ML-hybrid DFT (HSE06) gives a fluorine-on-selenium substitution in lanthanum diselenide (LaSe2) (#14) (remark: further charges may be stable) an E(0/+1) - E_VBM of 0.38 eV.
ML-r2SCAN+rVV10 predicts that the (102) surface of Li3ScO3 (P1) has an ionisation energy of 4.72 eV.
ML-DFT (r2SCAN) predicts that the barium uranium cobalt germanide Ba5U3Co3Ge10 (#123) has a formation energy from the elements of -0.49 eV atom⁻¹.
ML-hybrid DFT (HSE06) predicts that the calcium cadmium selenide CaCd2Se3 (#71) has an electronic contribution to the dielectric constant of 7.35.
ML-DFT (r2SCAN) predicts that CsNa3Li12Si4O16 (#87) has a formation energy from the elements of -2.50 eV atom⁻¹.
ML-r2SCAN+rVV10 predicts that SiAl2BiS2 (#19) has a modulus of rigidity of 19.9 GPa.
ML-hybrid DFT (HSE06) predicts that the dysprosium erbium aluminum sulfide Dy7ErAl8S24 (#7) has an electronic contribution to the dielectric constant of 5.82.
ML-DFT (r2SCAN) gives the (130) facet of Ba-Zn-Sn compound BaZn5Sn2 (#71) a WF of 3.76 eV.
ML-DFT (r2SCAN) gives La8SnGe3Ir12 (#139) a formation energy from the elements of -0.74 eV atom⁻¹.
ML-HSE06+SOC predicts that Al0.25Ga0.75N/In0.125Al0.875N on GaN(0001) (remark: this method failed a lab check) has a ΔEc (In0.125Al0.875N relative to Al0.25Ga0.75N) of 0.35 eV.
ML-r2SCAN+rVV10 predicts that Ta–Zr–Bi–O glass (18.1 at.% Ta, 10.4 at.% Zr, 2.1 at.% Bi and 69.3 at.% O) (remark: a learned potential made the glass) has a volumetric mass density of 7.16 g/cm³.
ML-DFT (r2SCAN) gives Ni2Si on In2AsP(110) a γ_int of 1.30 J m-2.
ML-HSE06+SOC predicts that the junction between In0.1875Al0.8125N and In0.125Al0.875N (substrate: GaN(10−10)) (remark: this method failed a lab check) has a ΔEv (In0.1875Al0.8125N relative to In0.125Al0.875N) of 0.06 eV.
an ML model of a dielectric-dependent hybrid+SOC predicts that the junction between CaSn0.75Ti0.25O3 and LaGa0.75Sc0.25O3 (substrate: LaScO3(001)) (remark: this method failed a lab check) has a ΔEv (CaSn0.75Ti0.25O3 relative to LaGa0.75Sc0.25O3) of -0.39 eV.
ML-HSE06+SOC gives the junction between In0.6875Al0.3125As0.8125P0.1875 and InAs (substrate: InAs(001)) (remark: this method failed a lab check) a ΔEc (InAs relative to In0.6875Al0.3125As0.8125P0.1875) of -0.47 eV.
ML-DFT (r2SCAN) gives Sr/β-Ga2O3 (100) a γ_int of -5.07 J m-2.